Surrogate-model predictions

ML-hybrid DFT (HSE06) run on cubic diamond (carbon), indium-tin pair (InC–SnC) (remark: shallow levels aren't counted) finished: transition level above valence band (0/-1) = 3.46 eV
ML-predicted hybrid DFT (HSE06) run on alpha-alumina in R3̄c, #167, selenium-iron pair (Se_O–Feᵢ) (remark: shallow levels aren't counted) finished: transition level above valence band (+2/+1) = 3.34 eV
ML-hybrid DFT (HSE06) run on β-gallium oxide in C2/m, #12, scandium-carbon pair (Sc_Ga–Cᵢ) (remark: shallow levels aren't counted) finished: transition level above valence band (+2/+1) = 2.31 eV
ML-estimated hybrid DFT (HSE06) run on wurtzite GaN in P63mc, C on Ga's site next to interstitial Li (remark: shallow levels aren't counted) finished: transition level above valence band (+1/0) = 2.9 eV